Compound & Symmetry & Functional & Interband ε2 (2 eV) \\
\hline
CaSb$_2$ & Cmcm, No. 63 & ML-r²SCAN+rVV10 & 14.9 \\
IrNbFeZr & F-43m, No. 216 & ML-r2SCAN meta-GGA & 24.1 \\
GaNbGe & P3$_2$12, No. 153 & ML-r2SCAN meta-GGA & 22.9 \\
Pt$_4$Ta$_3$B$_4$ & Immm, No. 71 & ML-r2SCAN meta-GGA & 22.3 \\
AgMg$_4$Y & Pmma, No. 51 & ML-r2SCAN meta-GGA & 18.4 \\
BiPd$_{12}$Ca$_3$ & P4/mmm, No. 123 & ML-r2SCAN meta-GGA & 19.1 \\
PbLa$_3$ & Pm-3m, No. 221 & ML-r2SCAN meta-GGA & 19.9 \\
Ga$_2$CuMgSr & Imm2, No. 44 & ML-r2SCAN meta-GGA & 20.8 \\
Rh$_{13}$Pt$_6$Ni$_2$Fe$_8$La$_3$Ba$_3$ & P4/nmm, No. 129 & ML-r2SCAN meta-GGA & 24.9 \\
ZrHfMg$_2$ & P2$_1$/m, No. 11 & ML-r2SCAN meta-GGA & 25.4 \\
Y$_5$TaBa$_2$ & I4/mmm, No. 139 & ML-r2SCAN meta-GGA & 16.1 \\
Y$_{41}$La$_2$CaAs$_7$ & R3m, No. 160 & ML-r2SCAN meta-GGA & 15.5 \\